## cubic Mo$_3$Ga(100)/pyrite-type CuS$_2$(110) interface
ML-r2SCAN+rVV10 results
remark: this method failed a lab check
work of separation: 3.6 J/m²

## KSbB$_2$O$_6$ [Cc]
ML-HSE results
electronic permittivity: 2.7

## Ni(001) on Li2O(110) (antifluorite structure)
ML-r2SCAN+rVV10 with HSE06 band edges results
electron barrier: 3.5 eV

## Ni3Te4 [C2/m], (20-1) surface
ML-r²SCAN results
work function: 4.7 eV

## Ga$_2$GeTeSe$_3$ [Cm]
ML-HSE results
predicted band gap: 1.4 eV

## amorphous In78Hf13Zr9 oxide
ML-r2SCAN with HSE06's shift results
remark: a learned potential made the glass; this method failed a lab check
predicted Tauc gap: 2.7 eV

## Mg$_2$YSiAs [Pmna]
ML-r²SCAN results
resistivity at 300 K: 45 μΩ cm

## a-(SiO$_2$)$_{0.621}$(B$_2$O$_3$)$_{0.29}$(Y$_2$O$_3$)$_{0.09}$
ML-r2SCAN+rVV10 results
remark: a learned potential made the glass
density: 2.6 g/cm³

## MgHf$_2$SrB$_2$O$_9$(100) slab [Pnma]
ML-r²SCAN results
ionization potential: 6.0 eV

## Al2TaSbO8 [Imm2], (112) surface, from the bulk band edges
ML-r2SCAN+U results
ionization potential: 7.9 eV

## SrCeAsSb [R3]
ML-r2SCAN+rVV10 results
electron effective mass: 30 m_e

## Ir$_3$Fe$_6$Zn$_{15}$Ta$_2$Sc$_3$(001) slab [P4/mmm]
ML-r²SCAN results
surface energy: 1.6 J/m2